Estimated by a model fitted to DFT

{"compound": "Pm-3m BaMoO3(100) on P42/mnm GeO2(100)", "method": "surrogate r²SCAN+rVV10", "remark": "this method failed a lab check: work of separation", "work of separation [J/m²]": 1.6}
{"compound": "MgO₂H₂(0001) [P3̄m1]/cadmium sulfide (0001)A [P6₃mc]", "method": "surrogate r²SCAN+rVV10", "work of separation [J/m²]": 0.3}
{"compound": "titanium ditelluride (0001) [P3̄m1]/Cu₂SiSe₃(010) [Cc]", "method": "surrogate r²SCAN+rVV10", "remark": "this method failed a lab check: work of separation", "work of separation [J/m²]": 0.2}
{"compound": "ScPt(110) [Pm3̄m]/ScRh₃(110) [Pm3̄m]", "method": "surrogate r²SCAN+rVV10", "work of separation [J/m²]": 3.8}
{"compound": "titanium diantimonide (110) [I4/mcm]/Ti₅Si₄(001) [P4₁2₁2]", "method": "surrogate r²SCAN+rVV10", "work of separation [J/m²]": 2.5}
{"compound": "Pbcn Mo2C(101) on P-6m2 WC(10-10)", "method": "surrogate r²SCAN+rVV10", "work of separation [J/m²]": 5}
{"compound": "HoRh(110) [Pm3̄m]/zirconium(101̄0) [P6₃/mmc]", "method": "surrogate r²SCAN+rVV10", "work of separation [J/m²]": 3.1}
{"compound": "aluminum(001) bonded to C54-type titanium disilicide (001)", "method": "surrogate r²SCAN+rVV10", "remark": "this method has passed no lab check, and failed one on pairs that react", "work of separation [J/m²]": 2.5}
{"compound": "ZrW₂(110) [Fd3̄m]/Ba₂ZnBi₂(011) [Ibam]", "method": "surrogate r²SCAN+rVV10", "remark": "this method failed a lab check: work of separation", "work of separation [J/m²]": 2.1}
{"compound": "P63/mcm Y5Si3(10-10) on Cmcm SnSe(010)", "method": "surrogate r²SCAN+rVV10", "remark": "this method failed a lab check: work of separation", "work of separation [J/m²]": 1.8}
{"compound": "neodymium hexaboride (111) [Pm3̄m]/lithium phosphate (100) [Pnma]", "method": "surrogate r²SCAN+rVV10", "remark": "this method failed a lab check: work of separation", "work of separation [J/m²]": 0.7}
{"compound": "SrMg(100) [Pm3̄m]/magnesium germanium phosphide (001) [I4̄2d]", "method": "surrogate r²SCAN+rVV10", "remark": "this method failed a lab check: work of separation", "work of separation [J/m²]": 2.6}